Machine-learning estimates, not calculations

| crystal | theory | remark | work of separation W_sep [J/m²] |
|---|---|---|---|
| I41md NbP(001) on Im-3m Na(100) | ML-estimated r²SCAN+rVV10 | - | 1.29 |
| Pm-3m Ti3AlC(100) on top of Im-3m Na(110) | ML-estimated r²SCAN+rVV10 | - | 1.05 |
| C2/c Lu2SiO5(10-1) on F-43m ScNiBi(110) | ML-estimated r²SCAN+rVV10 | - | 1.03 |
| P-3m1 SiTe2(10-10) on top of P3121 GeO2(10-11) | ML-estimated r²SCAN+rVV10 | this method failed a lab check: work of separation | 0.95 |
| Cmcm BaZnOS(110) on top of Pm-3m CsBr(110) | ML-estimated r²SCAN+rVV10 | - | 0.62 |
| Pa-3 PdAs2(100) on Fd-3m ZnGa2O4(100) | ML-estimated r²SCAN+rVV10 | this method failed a lab check: work of separation | 1.46 |
| Fm-3m Ag(100) on Fm-3m Al(110) | ML-estimated r²SCAN+rVV10 | - | 1.86 |
| P63/mmc InSe(0001) on top of P42/mnm RuIn3(001) | ML-estimated r²SCAN+rVV10 | - | 0.39 |
| I4/mmm SnF4(001) on top of P4/nmm LaOCl(001) | ML-estimated r²SCAN+rVV10 | - | 0.53 |
| I4/mcm Mo2B(001) on top of Fm-3m KI(100) | ML-estimated r²SCAN+rVV10 | this method failed a lab check: work of separation | 0.53 |
| Fm-3m ScB12(100) on top of P63/mmc Li3As(0001) | ML-estimated r²SCAN+rVV10 | this method failed a lab check: work of separation | 1.5 |
| Fm-3m LaH2(111) on Pm-3m SrMg(110) | ML-estimated r²SCAN+rVV10 | - | 1.01 |
| R-3m HgIn(10-14) on P63/mmc MoTe2(0001) | ML-estimated r²SCAN+rVV10 | this method failed a lab check: work of separation | 0.49 |
| Pnma IrSi(101) on top of I-42d CuInS2(103) | ML-estimated r²SCAN+rVV10 | this method failed a lab check: work of separation | 1.82 |
| I41/amd YSi2(103) on top of Fm-3m NaCl(110) | ML-estimated r²SCAN+rVV10 | this method failed a lab check: work of separation | 0.36 |
| P63/mmc BaNiO3(11-20) on top of Pnma SrCaGe(100) | ML-estimated r²SCAN+rVV10 | - | 1.89 |